Approximate values from a learned model for possibly hypothetical materials

crystal; method; remark; result
amorphous (SiO2)0.495(MgO)0.444(TiO2)0.051(Al2O3)0.01; ML-HSE06 hybrid DFT; a learned potential made the glass; predicted Eg (with band tails) 4.71 eV
amorphous Ge15Si15Te28S42 (at.%); ML-r2SCAN+D3; a learned potential made the glass; predicted electronic band gap ignoring tail states 1.57 eV
amorphous (Ta2O5)0.325(SrO)0.397(GeO2)0.278; ML-HSE06 hybrid DFT; a learned potential made the glass; predicted Eg (with band tails) 4.91 eV
amorphous Ge15Si7S78 (at.%); ML-r2SCAN+D3; a learned potential made the glass; predicted electronic band gap ignoring tail states 2.50 eV
amorphous Si0.56Mg0.24Sr0.2O1.115N0.296; ML-HSE06 hybrid DFT; a learned potential made the glass; predicted Eg (with band tails) 4.37 eV
amorphous Ti0.52Si0.48O1.405N0.396; ML-HSE06 hybrid DFT; a learned potential made the glass; predicted Eg (with band tails) 3.09 eV
amorphous Ge25Ga10Si10Se55; ML-r2SCAN+D3; a learned potential made the glass; predicted electronic band gap ignoring tail states 1.76 eV
amorphous Al52Si42Ti6 oxynitride with 34% N; ML-HSE06 hybrid DFT; a learned potential made the glass; predicted Eg (with band tails) 3.43 eV
amorphous Al15As29Te33S23 (at.%); ML-r2SCAN+D3; a learned potential made the glass; predicted electronic band gap ignoring tail states 1.31 eV
amorphous Th59As30Al8Sc3 oxide; ML-r2SCAN meta-GGA; a learned potential made the glass; predicted Eg (with band tails) 3.90 eV
amorphous Ga29Ge4Se67; ML-r2SCAN+D3; a learned potential made the glass; predicted electronic band gap ignoring tail states 1.61 eV
amorphous Ta45Si35La20 oxynitride with 28% N; ML-r2SCAN meta-GGA; a learned potential made the glass; predicted Eg (with band tails) 2.78 eV
amorphous (Al2O3)0.504(SiO2)0.4(Y2O3)0.096; ML-r2SCAN meta-GGA; a learned potential made the glass; predicted Eg (with band tails) 4.40 eV
amorphous As25Ga19Se56; ML-r2SCAN+D3; a learned potential made the glass; predicted electronic band gap ignoring tail states 1.66 eV
amorphous (Al2O3)0.481(MgO)0.296(GeO2)0.133(TiO2)0.089; ML-HSE06 hybrid DFT; a learned potential made the glass; predicted Eg (with band tails) 4.73 eV
amorphous Ga15Si6Sb56Se23; ML-r2SCAN+D3; a learned potential made the glass; predicted electronic band gap ignoring tail states 1.16 eV
amorphous Si8As34Se58 (at.%); ML-HSE06 hybrid DFT; a learned potential made the glass; predicted electronic band gap ignoring tail states 2.36 eV
amorphous Ge15Se80S5 (at.%); ML-r2SCAN+D3; a learned potential made the glass; predicted electronic band gap ignoring tail states 1.76 eV
amorphous Ge30Si5S65; ML-HSE06 hybrid DFT; a learned potential made the glass; predicted electronic band gap ignoring tail states 2.97 eV
amorphous Ge26Si9S65 (at.%); ML-HSE06 hybrid DFT; a learned potential made the glass; predicted electronic band gap ignoring tail states 3.02 eV
amorphous As24Sb7Se69 (at.%); ML-r2SCAN+D3; a learned potential made the glass; predicted electronic band gap ignoring tail states 1.51 eV
amorphous As16P21Se63 (at.%); ML-r2SCAN+D3; a learned potential made the glass; predicted electronic band gap ignoring tail states 1.68 eV
amorphous As25Sb7Te56Se12; ML-r2SCAN+D3; a learned potential made the glass; predicted electronic band gap ignoring tail states 1.02 eV
amorphous Al0.49Si0.4La0.11O0.94N0.506; ML-r2SCAN meta-GGA; a learned potential made the glass; predicted Eg (with band tails) 3.17 eV